Estimated by a model fitted to DFT

| compound | method | remark | result |
|---|---|---|---|
| Ca(111) in contact with Ta2C(01−11) | surrogate r2SCAN+rVV10 | this method has passed no lab check, and failed one on pairs that react | ideal work of separation (W_sep) 2 J/m² |
| orthorhombic IrGe(001)/hexagonal YB2(10-10) interface | surrogate r2SCAN+rVV10 | - | separation work 3.8 J/m² |
| R-3m RbTmO2(0001) on Fd-3m Mg2GeO4(111) | surrogate r2SCAN+rVV10 | - | separation work 0.7 J/m² |
| Pm-3m ScRh3(100) on Fm-3m RbBr(100) | surrogate r2SCAN+rVV10 | this method failed a lab check: work of separation | separation work 0.5 J/m² |
| hexagonal Ti(10-10)/orthorhombic Mg2SiO4(100) interface | surrogate r2SCAN+rVV10 | this method failed a lab check: work of separation | separation work 2.1 J/m² |
| I-42m Cu2ZnGeSe4(103) on F-43m AlAs(110) | surrogate r2SCAN+rVV10 | - | separation work 0.7 J/m² |
| tetragonal Cr5B3(101)/fcc Al(110) interface | surrogate r2SCAN+rVV10 | - | separation work 4.1 J/m² |
| CsCl-type TbZn(111)/cubic LuMg(100) interface | surrogate r2SCAN+rVV10 | - | separation work 2.3 J/m² |
| CsCl-type SmRh(110)/cubic Nb3Al2C(110) interface | surrogate r2SCAN+rVV10 | - | separation work 3.3 J/m² |
| ilmenite-type CaSnO3(01-12)/orthorhombic CuSbS2(001) interface | surrogate r2SCAN+rVV10 | - | separation work 0.7 J/m² |
| orthorhombic Pt2Ge3(001)/orthorhombic Y3GaO6(110) interface | surrogate r2SCAN+rVV10 | this method failed a lab check: work of separation | separation work 1.2 J/m² |
| hexagonal AuSn(10-10)/fcc Pt(111) interface | surrogate r2SCAN+rVV10 | - | separation work 2.6 J/m² |
| hexagonal Ti2AlC(0001)/bcc W(111) interface | surrogate r2SCAN+rVV10 | - | separation work 4.3 J/m² |
| hexagonal Pd2Ge(10-10)/B2 VTc(100) interface | surrogate r2SCAN+rVV10 | - | separation work 4.3 J/m² |
| MoSi2-type TaNi2(110)/α-Mg3Sb2(0001) interface | surrogate r2SCAN+rVV10 | this method failed a lab check: work of separation | separation work 2.1 J/m² |
| TiSi2(001) [Fddd]/MAX-phase Ti2GaN(0001) interface | surrogate r2SCAN+rVV10 | - | separation work 4.4 J/m² |
| hexagonal CdSe(11-20)/rhombohedral AgScO2(01-12) interface | surrogate r2SCAN+rVV10 | - | separation work 0.5 J/m² |
| cubic Mg2Sn(110)/chalcopyrite AgAlTe2(101) interface | surrogate r2SCAN+rVV10 | - | separation work 0.8 J/m² |
| I4/mmm Hf3Te2(001) on P63/mmc Sc2O2S(0001) | surrogate r2SCAN+rVV10 | this method failed a lab check: work of separation | separation work 0.3 J/m² |
| fluorite-type NiSi2(111)/hexagonal GaN(0001)B interface | surrogate r2SCAN+rVV10 | this method failed a lab check: work of separation | separation work 2.8 J/m² |
| cubic ScSb(100)/orthorhombic CoGe2(111) interface | surrogate r2SCAN+rVV10 | - | separation work 1.2 J/m² |
| MAX-phase Ti2AlN(0001)/bcc Cs(111) interface | surrogate r2SCAN+rVV10 | - | separation work 0.9 J/m² |
| tetragonal Ag2BaGeS4(100)/cubic Ge(111) interface | surrogate r2SCAN+rVV10 | - | separation work 1.2 J/m² |
| rhombohedral LiPb(11-20)/ferroelectric orthorhombic HfO2(100) interface | surrogate r2SCAN+rVV10 | this method failed a lab check: work of separation | separation work 0.8 J/m² |
| Ca(111) on NiSi(210) (MnP structure) | surrogate r2SCAN+rVV10 | this method has passed no lab check, and failed one on pairs that react | ideal work of separation (W_sep) 2.6 J/m² |
| trigonal Zr5Te6(11-20)/orthorhombic InOF(011) interface | surrogate r2SCAN+rVV10 | this method failed a lab check: work of separation | separation work 1.8 J/m² |
| Pm-3m LaB6(111) on P63/mmc Pt2Si3(0001) | surrogate r2SCAN+rVV10 | - | separation work 1.9 J/m² |
| C15 YPt2(110)/cubic Y2O3(110) interface | surrogate r2SCAN+rVV10 | this method failed a lab check: work of separation | separation work 1.8 J/m² |
| marcasite-type CuSe2(010)/CaCu5-type YCo5(10-10) interface | surrogate r2SCAN+rVV10 | - | separation work 2.9 J/m² |
| tetragonal TiAlN2(110) [rock salt (100)]/cubic HfRu(100) interface | surrogate r2SCAN+rVV10 | - | separation work 3.2 J/m² |
| B2 TiRe(110)/fcc Th(111) interface | surrogate r2SCAN+rVV10 | - | separation work 3.8 J/m² |
| hexagonal Re(0001)/InSe(0001) [P6_3/mmc] interface | surrogate r2SCAN+rVV10 | this method failed a lab check: work of separation | separation work 1 J/m² |